# Machine-learning estimates for real and hypothetical materials (not first-principles results)

At the ML-r2SCAN+rVV10 level, glassy Ge17Se73S10 (remark: a learned potential made the glass) shows a density of 4.0 g/cm³.
At the ML-r2SCAN+rVV10 level, amorphous Si42K41P17 oxide (remark: a learned potential made the glass) shows a density of 2.4 g/cm³.
At the ML-r2SCAN+rVV10 level, glassy 68.1In2O3-23GeO2-8.8Ga2O3 (mol%) (remark: a learned potential made the glass) shows a density of 6.5 g/cm³.
According to ML-DFT-r2SCAN, glassy Ge35B32Co19Ta14 (remark: a learned potential made the glass) has a density of 8.4 g/cm³.
At the ML-DFT-r2SCAN level, melt-quenched amorphous Co70W17Mo13 (remark: a learned potential made the glass) shows a density of 11.5 g/cm³.
According to ML-r2SCAN+rVV10, glassy Zn0.69Si0.31O0.524N0.524 (remark: a learned potential made the glass) has a density of 4.5 g/cm³.
According to ML-r2SCAN+rVV10, glassy Pb0.67La0.18Zr0.15O1.013N0.151 (remark: a learned potential made the glass) has a density of 7.3 g/cm³.
At the ML-r2SCAN+rVV10 level, glassy Si51Ga6Se43 (remark: a learned potential made the glass) shows a density of 3.4 g/cm³.
According to ML-r2SCAN+rVV10, glassy 43HfO2-32CaO-25WO3 (mol%) (remark: a learned potential made the glass) has a density of 6.7 g/cm³.
At the ML-r2SCAN+rVV10 level, glassy 51.4SnO2-34.3ZnO-14.3Ga2O3 (mol%) (remark: a learned potential made the glass) shows a density of 6.1 g/cm³.
At the ML-r2SCAN+rVV10 level, glassy 70.1ZnO-17.5La2O3-12.3P2O5 (mol%) (remark: a learned potential made the glass) shows a density of 5.3 g/cm³.
At the ML-r2SCAN+rVV10 level, glassy 70.1SnO2-25.3Ga2O3-4.5Y2O3 (mol%) (remark: a learned potential made the glass) shows a density of 6.1 g/cm³.
According to ML-r2SCAN+rVV10, amorphous Sn69Se31 oxide (remark: a learned potential made the glass) has a density of 5.7 g/cm³.
According to ML-r2SCAN+rVV10, glassy As77Ge6Te17 (remark: a learned potential made the glass) has a density of 5.0 g/cm³.
At the ML-r2SCAN+rVV10 level, amorphous Ti58Si42 oxide (remark: a learned potential made the glass) shows a density of 3.0 g/cm³.
At the ML-r2SCAN+rVV10 level, glassy Ga16Sb12Te69Se3 (remark: a learned potential made the glass) shows a density of 5.6 g/cm³.